Neural-network predictions (not first-principles results):

We ran an ML model of the study of a defect (r2SCAN, against HSE06's band edges) on interstitial fluorine in ordered Zr0.75Ti0.25O2 (I-42m, no. 121) (remark: further charges may be stable) and found that its defect formation energy at mid-gap under the most favorable growth conditions is 1.8 eV.
We ran ML-r2SCAN with HSE06 band edges on hafnium on the lead site in Cs4BaHf2SiPbO10 (P-1, no. 2) (optimal growth conditions for forming the defect) (remark: further charges may be stable) and found that its ΔHf (EF = E_VBM + Eg/2) is 1.9 eV.
When an arsenic monovacancy in K11ScCd2As4P2 (P-1, no. 2) (optimal growth conditions for forming the defect) is calculated with ML-r2SCAN+rVV10 with HSE06 band edges (remark: further charges may be stable), the ΔHf (EF = E_VBM + Eg/2) is 0.8 eV.
When a silver substitutional on cadmium in Cd4TeSeS2 (I-42m, no. 121) (optimal growth conditions for forming the defect) is calculated with ML-r2SCAN+rVV10 with HSE06 band edges (remark: further charges may be stable), the ΔHf (EF = E_VBM + Eg/2) is 0.7 eV.
We ran ML-r2SCAN+rVV10 with HSE06 band edges on a bismuth substitutional on silver in CsAg5Te3 (P42/mnm, no. 136) (optimal growth conditions for forming the defect) (remark: further charges may be stable) and found that its ΔHf (EF = E_VBM + Eg/2) is 1.1 eV.
When a lithium substitutional on beryllium in Be2C (Fm-3m, no. 225) (optimal growth conditions for forming the defect) is calculated with ML-r2SCAN with HSE06 band edges (remark: further charges may be stable), the ΔHf (EF = E_VBM + Eg/2) is 0.4 eV.
When interstitial hydrogen in BeTe (P42/mnm, no. 136) is calculated with an ML model of the study of a defect (r2SCAN+rVV10, against HSE06's band edges) (remark: further charges may be stable), the defect formation energy at mid-gap under the most favorable growth conditions is 1.5 eV.
When a dysprosium substitutional on germanium in ZnGeF6 (R-3, no. 148) (optimal growth conditions for forming the defect) is calculated with ML-r2SCAN with HSE06 band edges (remark: further charges may be stable), the ΔHf (EF = E_VBM + Eg/2) is 1.3 eV.
We ran an ML model of the study of a defect (r2SCAN, against HSE06's band edges) on interstitial hydrogen in ScTaO4 (P2/c, no. 13) (remark: further charges may be stable) and found that its defect formation energy at mid-gap under the most favorable growth conditions is 0.5 eV.
When interstitial hydrogen in ordered Sn0.75Ge0.25O2 (Immm, no. 71) is calculated with an ML model of the study of a defect (r2SCAN, against HSE06's band edges) (remark: further charges may be stable), the defect formation energy at mid-gap under the most favorable growth conditions is -0.5 eV.
When Li on Mg's site in Mg2SeS (Pmc21) is calculated with an ML model of the study of a defect (r2SCAN, against HSE06's band edges, with one trapped carrier's self-interaction removed) (remark: further charges may be stable), the defect formation energy at mid-gap under the most favorable growth conditions is 0.3 eV.
When tin on the lithium site in Li2ZnSnS4 (Pmn21, no. 31) (optimal growth conditions for forming the defect) is calculated with ML-r2SCAN with HSE06 band edges (remark: further charges may be stable), the ΔHf (EF = E_VBM + Eg/2) is 1.0 eV.
We ran ML-r2SCAN with HSE06 band edges on a boron monovacancy in Si5B24 (P1, no. 1) (optimal growth conditions for forming the defect) (remark: further charges may be stable) and found that its ΔHf (EF = E_VBM + Eg/2) is 3.3 eV.
When interstitial hydrogen in HgMgTeS (R3m, no. 160) is calculated with an ML model of the study of a defect (r2SCAN+rVV10, against HSE06's band edges) (remark: further charges may be stable), the defect formation energy at mid-gap under the most favorable growth conditions is 1.4 eV.
When a lanthanum substitutional on calcium in CaSe (Fm-3m, no. 225) (optimal growth conditions for forming the defect) is calculated with ML-r2SCAN+rVV10 with HSE06 band edges (remark: further charges may be stable), the ΔHf (EF = E_VBM + Eg/2) is -0.7 eV.
When Li on Pb's site in PbZrO3 (Pbam) is calculated with an ML model of the study of a defect (r2SCAN, against HSE06's band edges, with one trapped carrier's self-interaction removed) (remark: further charges may be stable), the defect formation energy at mid-gap under the most favorable growth conditions is 0.2 eV.
When an oxygen monovacancy in Zn2Ga2O5 (P63/mmc, no. 194) (optimal growth conditions for forming the defect) is calculated with ML-r2SCAN with HSE06 band edges (remark: further charges may be stable), the ΔHf (EF = E_VBM + Eg/2) is -0.4 eV.
When a holmium substitutional on yttrium in YBiSe3 (P21/m, no. 11) (optimal growth conditions for forming the defect) is calculated with ML-r2SCAN+rVV10 with HSE06 band edges (remark: further charges may be stable), the ΔHf (EF = E_VBM + Eg/2) is 0.1 eV.
When interstitial strontium in Hf7SiO16 (P1, no. 1) is calculated with an ML model of the study of a defect (r2SCAN, against HSE06's band edges) (remark: further charges may be stable), the defect formation energy at mid-gap under the most favorable growth conditions is 3.9 eV.
When a terbium substitutional on silver in Tl5Ag3(P2S6)2 (C2/c, no. 15) is calculated with an ML model of the study of a defect (r2SCAN+rVV10, against HSE06's band edges) (remark: further charges may be stable), the defect formation energy at mid-gap under the most favorable growth conditions is 2.1 eV.
When a niobium monovacancy in ScGeNbO6 (Pbca, no. 61) (optimal growth conditions for forming the defect) is calculated with ML-r2SCAN with HSE06 band edges (remark: further charges may be stable), the ΔHf (EF = E_VBM + Eg/2) is 6.3 eV.
We ran ML-r2SCAN+rVV10 with HSE06 band edges on Mg on Zn's site in ZnTe (F-43m) (in the growth that favours it most) (remark: further charges may be stable) and found that its ΔHf (EF = E_VBM + Eg/2) is 0.2 eV.
We ran ML-r2SCAN with HSE06 band edges on a nitrogen substitutional on sulfur in Cu2CdSnSe3S (Cm, no. 8) (optimal growth conditions for forming the defect) (remark: further charges may be stable) and found that its ΔHf (EF = E_VBM + Eg/2) is 2.9 eV.
We ran an ML model of the study of a defect (r2SCAN+rVV10, against HSE06's band edges) on interstitial hydrogen in Ag2BeSnS4 (I-4, no. 82) (remark: further charges may be stable) and found that its defect formation energy at mid-gap under the most favorable growth conditions is 1.3 eV.
We ran ML-r2SCAN+rVV10 with HSE06 band edges on interstitial platinum in ordered InAs0.875P0.125 (F-43m, no. 216) (optimal growth conditions for forming the defect) (remark: further charges may be stable) and found that its ΔHf (EF = E_VBM + Eg/2) is 2.2 eV.
When a fluorine substitutional on oxygen in CaYMgTaO6 (Pc, no. 7) (optimal growth conditions for forming the defect) is calculated with ML-r2SCAN with HSE06 band edges (remark: further charges may be stable), the ΔHf (EF = E_VBM + Eg/2) is -0.6 eV.
When N on O's site in Li3NbO4 (I-43m) (in the growth that favours it most) is calculated with ML-r2SCAN with HSE06 band edges (remark: further charges may be stable), the ΔHf (EF = E_VBM + Eg/2) is 1.8 eV.
We ran ML-r2SCAN with HSE06 band edges on a nickel substitutional on tin in SrCaSn (Pnma, no. 62) (optimal growth conditions for forming the defect) (remark: further charges may be stable) and found that its ΔHf (EF = E_VBM + Eg/2) is 1.5 eV.
When a nitrogen substitutional on tellurium in Al2SiTe (I-42d, no. 122) (optimal growth conditions for forming the defect) is calculated with ML-r2SCAN+rVV10 with HSE06 band edges (remark: further charges may be stable), the ΔHf (EF = E_VBM + Eg/2) is 3.1 eV.
When a samarium substitutional on magnesium in Mg4P6N12S (I-43m, no. 217) (optimal growth conditions for forming the defect) is calculated with ML-r2SCAN with HSE06 band edges (remark: further charges may be stable), the ΔHf (EF = E_VBM + Eg/2) is 1.2 eV.
We ran ML-r2SCAN with HSE06 band edges on a sulfur monovacancy in YBiS3 (C2/m, no. 12) (optimal growth conditions for forming the defect) (remark: further charges may be stable) and found that its ΔHf (EF = E_VBM + Eg/2) is 0.9 eV.
When Ag on In's site in AgInGeS4 (I-4) (in the growth that favours it most) is calculated with ML-r2SCAN with HSE06 band edges (remark: further charges may be stable), the ΔHf (EF = E_VBM + Eg/2) is 1.0 eV.